Approximate values from a learned model (not simulated directly)

1. junction between Al$_{0.0625}$Ga$_{0.9375}$P$_{0.6875}$Sb$_{0.3125}$ and Ge, (001) orientation, at the in-plane lattice constant of MgS: ML-HSE06 with spin–orbit coupling (remark: this method failed a lab check) electron barrier from the first layer into the second -0.25 eV
2. junction between In$_{0.6875}$Al$_{0.3125}$As$_{0.875}$Sb$_{0.125}$ and Al$_{0.8125}$In$_{0.1875}$Sb, (110) orientation, at the in-plane lattice constant of GaSb: ML-HSE06 with spin–orbit coupling (remark: this method failed a lab check) electron barrier from the first layer into the second 1.06 eV
3. junction between InSb and In$_{0.625}$Al$_{0.3125}$Ga$_{0.0625}$As$_{0.75}$P$_{0.25}$, (001) orientation, at the in-plane lattice constant of InP: ML-HSE06 with spin–orbit coupling (remark: this method failed a lab check) electron barrier from the first layer into the second -0.01 eV
4. junction between Ga$_{0.1875}$Al$_{0.8125}$P and In$_{0.0625}$Al$_{0.0625}$Ga$_{0.875}$As, (001) orientation, at the in-plane lattice constant of AlP: ML-HSE06 with spin–orbit coupling (remark: this method failed a lab check) electron barrier from the first layer into the second 0.35 eV
5. junction between AlSb$_{0.4375}$As$_{0.5625}$ and In$_{0.1875}$Al$_{0.8125}$As$_{0.6875}$Sb$_{0.3125}$, (001) orientation, at the in-plane lattice constant of GaAs$_{0.9375}$P$_{0.0625}$: ML-HSE06 with spin–orbit coupling (remark: this method failed a lab check) electron barrier from the first layer into the second 0.03 eV
6. Al0.75Ga0.25As/In0.5Ga0.5As0.3125P0.6875 on In0.5Al0.5P(001): ML-HSE06 with spin–orbit coupling (remark: this method failed a lab check) electron barrier from the first layer into the second -0.27 eV
7. junction between GaSb and In$_{0.75}$Ga$_{0.25}$As$_{0.3125}$P$_{0.6875}$, (001) orientation, at the in-plane lattice constant of InP: ML-HSE06 with spin–orbit coupling (remark: this method failed a lab check) electron barrier from the first layer into the second -0.64 eV
8. junction between AlSb$_{0.4375}$As$_{0.5625}$ and GaAs, (001) orientation, at the in-plane lattice constant of AlAs$_{0.875}$Sb$_{0.125}$: ML-HSE06 with spin–orbit coupling (remark: this method failed a lab check) electron barrier from the first layer into the second -0.26 eV
9. junction between Mg$_{0.4375}$Zn$_{0.5625}$Se and CdS, (001) orientation, at the in-plane lattice constant of InP: ML-HSE06 with spin–orbit coupling (remark: this method failed a lab check) electron barrier from the first layer into the second -0.85 eV
10. junction between Ga$_{0.625}$In$_{0.375}$As and Ga$_{0.5625}$In$_{0.4375}$P, (110) orientation, at the in-plane lattice constant of InP: ML-HSE06 with spin–orbit coupling (remark: this method failed a lab check) electron barrier from the first layer into the second 0.32 eV
11. junction between Sn$_{0.09375}$Si$_{0.90625}$ and S$_{0.34375}$Ga$_{0.65625}$, (110) orientation, at the in-plane lattice constant of Ge: ML-HSE06 with spin–orbit coupling (remark: this method failed a lab check) electron barrier from the first layer into the second 0.33 eV
12. In0.625Al0.1875Ga0.1875As/Al0.3125Ga0.6875P on InAs(001): ML-HSE06 with spin–orbit coupling (remark: this method failed a lab check) electron barrier from the first layer into the second 0.20 eV
13. junction between In$_{0.125}$Al$_{0.6875}$Ga$_{0.1875}$Sb and Al$_{0.125}$In$_{0.875}$As, (110) orientation, at the in-plane lattice constant of GaSb: ML-HSE06 with spin–orbit coupling (remark: this method failed a lab check) electron barrier from the first layer into the second -1.25 eV
14. junction between Ga$_{0.6875}$In$_{0.3125}$Sb and Ga$_{0.375}$In$_{0.625}$Sb, (001) orientation, at the in-plane lattice constant of AlSb: ML-HSE06 with spin–orbit coupling (remark: this method failed a lab check) electron barrier from the first layer into the second -0.04 eV
15. junction between In$_{0.375}$Ga$_{0.625}$As$_{0.3125}$P$_{0.6875}$ and In$_{0.5}$Al$_{0.1875}$Ga$_{0.3125}$P, (001) orientation, at the in-plane lattice constant of InP: ML-HSE06 with spin–orbit coupling (remark: this method failed a lab check) electron barrier from the first layer into the second 0.29 eV
16. junction between Ga$_{0.625}$Al$_{0.375}$As and Ga$_{0.3125}$Al$_{0.6875}$As, (001) orientation, at the in-plane lattice constant of Si$_{0.25}$Ge$_{0.75}$: ML-HSE06 with spin–orbit coupling (remark: this method failed a lab check) electron barrier from the first layer into the second -0.07 eV